A fitted model's guesses for real and hypothetical materials:

[ML-r2SCAN] WVRhTa [F-43m, #216]: resistivity–mean free path product (ρλ) = 11.1 ×10⁻¹⁶ Ω m²
[ML-r2SCAN] Ni3Hf2 [P4/m, #83]: resistivity–mean free path product (ρλ) = 17.6 ×10⁻¹⁶ Ω m²
[ML-r2SCAN] MgCaSrBa [P4mm, #99]: resistivity–mean free path product (ρλ) = 26.0 ×10⁻¹⁶ Ω m²
[ML-r2SCAN] TiMnVRh9 [P4/mmm]: resistivity–mean free path product (ρλ) = 9.7 ×10⁻¹⁶ Ω m²
[ML-r2SCAN] PtGa6V6La4 [Im-3m, #229]: resistivity–mean free path product (ρλ) = 38.3 ×10⁻¹⁶ Ω m²
[ML-r2SCAN] Pm2RhSi3 [P6/mmm]: resistivity–mean free path product (ρλ) = 23.8 ×10⁻¹⁶ Ω m²
[ML-r2SCAN] Pt3Ni [Pnma, #62]: resistivity–mean free path product (ρλ) = 10.2 ×10⁻¹⁶ Ω m²
[ML-r2SCAN] GaZn3Sr2 [Cm, #8]: resistivity–mean free path product (ρλ) = 22.2 ×10⁻¹⁶ Ω m²
[ML-r2SCAN] Pt2HfSr [P4/mmm, #123]: resistivity–mean free path product (ρλ) = 13.2 ×10⁻¹⁶ Ω m²
[ML-r2SCAN+rVV10] Pd2ReCaBa7 [C2/m, #12]: resistivity–mean free path product (ρλ) = 56.2 ×10⁻¹⁶ Ω m²
[ML-r2SCAN+rVV10] La6GeP2Te3 [C2/m]: resistivity–mean free path product (ρλ) = 29.2 ×10⁻¹⁶ Ω m²
[ML-r2SCAN+rVV10] Ba12As5N2 [C2/m, #12]: resistivity–mean free path product (ρλ) = 178 ×10⁻¹⁶ Ω m²
[ML-r2SCAN] CuNi2Dy2 [P4/mbm, #127]: resistivity–mean free path product (ρλ) = 14.4 ×10⁻¹⁶ Ω m²
[ML-r2SCAN] ZnY8Sr2 [C2/m, #12]: resistivity–mean free path product (ρλ) = 46.4 ×10⁻¹⁶ Ω m²
[ML-r2SCAN] Ga2LaSi [I4_1/amd, #141]: resistivity–mean free path product (ρλ) = 19.7 ×10⁻¹⁶ Ω m²
[ML-r2SCAN] Cu4SSe3 [Pmn21]: resistivity–mean free path product (ρλ) = 13.4 ×10⁻¹⁶ Ω m²